Estimates for ideal, clean interfaces

| Formula | Functional | Remark | Result |
|---|---|---|---|
| Rh(111)/Ti-terminated Ti5Si3(10−11) (Mn5Si3 structure) stack | surrogate r²SCAN+rVV10 | this method has passed no lab check, and failed one on pairs that react | interfacial cleavage energy 5.24 J/m2 |
| P42/mnm ZnF2(101) on top of Fm-3m BaF2(110) | surrogate r²SCAN+rVV10 | - | work of separation (WoS) 0.56 J/m2 |
| Pm-3n V3Si(100) on top of P4/mmm TiAl(001) | surrogate r²SCAN+rVV10 | - | work of separation (WoS) 4.37 J/m2 |
| Ga(010) on IrO2(101) (rutile structure) | surrogate r²SCAN+rVV10 | this method has passed no lab check, and failed one on pairs that react | interfacial cleavage energy 3.17 J/m2 |
| C2/m Hf2Te(001) on top of P6/mmm YGa2(0001) | surrogate r²SCAN+rVV10 | - | work of separation (WoS) 1.6 J/m2 |
| P63/mmc Ru(10-11) on P63/mmc V2AlC(0001) | surrogate r²SCAN+rVV10 | - | work of separation (WoS) 6.33 J/m2 |
| I41/a CaMoO4(001) on Pmc21 AlGaN2(100) [wurtzite (11-20)] | surrogate r²SCAN+rVV10 | - | work of separation (WoS) 2.24 J/m2 |
| P63/mmc Mg(0001) on top of Pnnm CaCl2(110) | surrogate r²SCAN+rVV10 | this method failed a lab check: work of separation | work of separation (WoS) 0.22 J/m2 |